{"compound": "Be4AlGa3B12O28", "space_group": "P-1", "method": "ML-r2SCAN + spin-orbit coupling", "conduction spin splitting [meV]": 0}
{"compound": "Rb3AgF4 (rubidium silver fluoride)", "space_group": "P-1", "method": "ML-r2SCAN + spin-orbit coupling", "conduction spin splitting [meV]": 0}
{"compound": "K3LiCa4P6O21", "space_group": "P-1", "method": "ML-r2SCAN + spin-orbit coupling", "conduction spin splitting [meV]": 0}
{"compound": "Cs3BaO4 (cesium barium oxide)", "space_group": "Imm2", "method": "ML-r2SCAN + spin-orbit coupling", "conduction spin splitting [meV]": 0}
{"compound": "RaSc6Cu2B2O14", "space_group": "P1", "method": "ML-r2SCAN + spin-orbit coupling", "conduction spin splitting [meV]": 0}
{"compound": "SrHf(AsO4)2", "space_group": "P-3", "method": "ML-r2SCAN + spin-orbit coupling", "conduction spin splitting [meV]": 0}
{"compound": "Mg2Al4Si3Sn9O32", "space_group": "P1", "method": "ML-r2SCAN + spin-orbit coupling", "conduction spin splitting [meV]": 0}
{"compound": "C6H18SGe2", "space_group": "C2/c", "method": "ML-r2SCAN + spin-orbit coupling", "conduction spin splitting [meV]": 0}
{"compound": "C8H10N4OS2", "space_group": "P2_1", "method": "ML-r2SCAN + spin-orbit coupling", "conduction spin splitting [meV]": 0}
{"compound": "SrYb(BN2)Cl2", "space_group": "Cm", "method": "ML-r2SCAN + spin-orbit coupling", "conduction spin splitting [meV]": 1}
{"compound": "Cs5Na3Br8", "space_group": "R-3m", "method": "ML-r2SCAN + spin-orbit coupling", "conduction spin splitting [meV]": 0}
{"compound": "Ca4ZnSnGeAsN5", "space_group": "P2_1/c", "method": "ML-r2SCAN + spin-orbit coupling", "conduction spin splitting [meV]": 0}
{"compound": "RbRh2Br3", "space_group": "Cmcm", "method": "ML-r2SCAN + spin-orbit coupling", "conduction spin splitting [meV]": 0}
{"compound": "K2Ti4O9", "space_group": "C2/m", "method": "ML-r2SCAN + spin-orbit coupling", "conduction spin splitting [meV]": 0}
{"compound": "Rb3Sc2Ag5Te4Se6", "space_group": "P-1", "method": "ML-r2SCAN + spin-orbit coupling", "conduction spin splitting [meV]": 0}
{"compound": "C7H10Ga3SnNO12P3", "space_group": "P-1", "method": "ML-r2SCAN + spin-orbit coupling", "conduction spin splitting [meV]": 0}
{"compound": "Li2Cd3Si3Te10", "space_group": "C2/c", "method": "ML-r2SCAN + spin-orbit coupling", "conduction spin splitting [meV]": 0}
{"compound": "SrCu2TiSe4 (strontium copper titanium selenide)", "space_group": "I222", "method": "ML-r2SCAN + spin-orbit coupling", "conduction spin splitting [meV]": 1}
{"compound": "SrPdS2 (strontium palladium sulfide)", "space_group": "Cmcm", "method": "ML-r2SCAN + spin-orbit coupling", "conduction spin splitting [meV]": 0}
{"compound": "cesium aluminate (CsAlO2)", "space_group": "Fd-3m", "method": "ML-r2SCAN + spin-orbit coupling", "conduction spin splitting [meV]": 0}
{"compound": "Ba2ScO3F", "space_group": "P-1", "method": "ML-r2SCAN + spin-orbit coupling", "conduction spin splitting [meV]": 0}
{"compound": "Cs2UO2F4", "space_group": "C2/m", "method": "ML-r2SCAN + spin-orbit coupling", "conduction spin splitting [meV]": 0}
{"compound": "C15H10BrFO2Se", "space_group": "P-1", "method": "ML-r2SCAN + spin-orbit coupling", "conduction spin splitting [meV]": 0}
{"compound": "C8H8HgN4S2", "space_group": "Fdd2", "method": "ML-r2SCAN + spin-orbit coupling", "conduction spin splitting [meV]": 0}
{"compound": "Rb2AuAsS4", "space_group": "P21/m", "method": "ML-r2SCAN + spin-orbit coupling", "conduction spin splitting [meV]": 0}
{"compound": "(N2H6)(Hf2O2N8)", "space_group": "P-1", "method": "ML-r2SCAN + spin-orbit coupling", "conduction spin splitting [meV]": 0}
{"compound": "KLiThSe3 (potassium lithium thorium selenide)", "space_group": "P-1", "method": "ML-r2SCAN + spin-orbit coupling", "conduction spin splitting [meV]": 0}
{"compound": "Ga8CIBr7O7", "space_group": "P2", "method": "ML-r2SCAN + spin-orbit coupling", "conduction spin splitting [meV]": 0}
{"compound": "HfPbO4 (hafnium lead oxide)", "space_group": "I-4m2", "method": "ML-r2SCAN + spin-orbit coupling", "conduction spin splitting [meV]": 0}
{"compound": "Rb3GaF6 (rubidium gallium fluoride)", "space_group": "P2_1/c", "method": "ML-r2SCAN + spin-orbit coupling", "conduction spin splitting [meV]": 0}
{"compound": "K3Ca2PaTe6 (potassium calcium protactinium telluride)", "space_group": "C2/m", "method": "ML-r2SCAN + spin-orbit coupling", "conduction spin splitting [meV]": 0}
{"compound": "K2Zn2Te2S", "space_group": "C2/m", "method": "ML-r2SCAN + spin-orbit coupling", "conduction spin splitting [meV]": 0}